ML-r²SCAN predicts that the (100) Be$_2$CdMgF$_8$ surface (No. 119) has an ionization energy of 9.59 eV. ML-r²SCAN+rVV10 with HSE06 band edges predicts that I vacancy in Rb2PtI6 (Fm-3m) (remark: further charges may be stable) has a transition level above valence band (0/-1) of 1.29 eV. ML-r²SCAN+rVV10 predicts that the (110) surface of CdCoS2 (I-42d) has a surface energy of 0.76 J/m2. ML-r²SCAN+rVV10 gives Al$_{0.64}$Sc$_{0.25}$Si$_{0.11}$O$_x$ glass (remark: a learned potential made the glass) a Young's modulus of 134 GPa. ML-r²SCAN+rVV10 gives the (001) Au$_5$Pd$_5$Zn$_2$ surface (No. 12) a work function of 5.06 eV. ML-r²SCAN predicts that the (100) surface of MnFeRuGa (F-43m) has a work function of 4.01 eV. ML-HSE06 with spin–orbit coupling predicts that the junction between In$_{0.6875}$Al$_{0.125}$Ga$_{0.1875}$As$_{0.5}$Sb$_{0.5}$ and InGaAs (87.5% In), strained to GaSb (110) (remark: this method failed a lab check) has an electron barrier from the first layer into the second of -0.56 eV. ML-r²SCAN, quasi-harmonic to first order predicts that CaSnSiO5 (P212121) has a mean linear thermal expansion at 300 K by r2SCAN of 6.9 10⁻⁶/K. ML-r²SCANh predicts that BaY2HgTe2Se3 (P21212) has an electronic permittivity of 7.46. ML-r²SCAN+rVV10 with HSE06 band edges gives Zn(0001)/SnO$_2$(110) an electron barrier of -0.43 eV. ML-r²SCAN+rVV10 gives the (010) BaBAsS$_4$ surface (No. 62) an ionization energy of 5.61 eV. ML-r²SCAN+rVV10 gives SeO$_2$(100) with a ThNi$_2$(0001) overlayer (remark: this method failed a lab check) a work of separation of 4.96 J/m². ML-HSE gives chromium replacing tin in Zr$_3$SnBaO$_9$ (No. 188) (remark: further charges may be stable) a transition level above valence band (+1/0) of 1.15 eV. ML-HSE gives Li2MnP4O12 (P-1) a predicted band gap of 5.90 eV. ML-r²SCAN predicts that the crystalline W$_3$Al–HfSiO$_4$ interface (remark: a learned potential made the glass) has a unrelaxed work of separation of 1.84 J/m². ML-r²SCAN predicts that RuCaSi$_2$ (No. 11) has a predicted band gap of 0.00 eV. ML-r²SCAN+rVV10 gives hafnium silicon aluminum oxynitride glass (Hf$_{0.49}$Si$_{0.3}$Al$_{0.21}$O$_{1.153}$N$_{0.494}$) (remark: a learned potential made the glass) a Young's modulus of 148 GPa. ML-r²SCAN predicts that NiCoHf$_4$P$_2$ (No. 139) has a plasma frequency of 2.87 eV. ML-r²SCAN predicts that WGa$_7$Cu$_8$O$_{16}$ (No. 1) has a bulk modulus of 95 GPa. ML-r²SCAN predicts that the (21-30) BaGaO8P2 surface (P-3, #147) has a work function of 7.03 eV. ML-HSE06 with spin–orbit coupling predicts that the junction between GaAs$_{0.4375}$P$_{0.5}$Sb$_{0.0625}$ and In$_{0.4375}$Ga$_{0.5625}$As$_{0.3125}$P$_{0.6875}$, strained to GaAs (001) (remark: this method failed a lab check) has an electron barrier from the first layer into the second of -0.22 eV. ML-r²SCAN+rVV10 gives C14H20I2O10 (P-1) a shear modulus of 6.9 GPa. ML-HSE gives CaSr$_2$AsCl$_3$ (No. 123) a predicted band gap of 2.25 eV. ML-r²SCAN predicts that Pd and Ni on each other's sites in AuPdNiIr (No. 47) (charge: 0) has an energy to exchange two nearby atoms of -0.11 eV.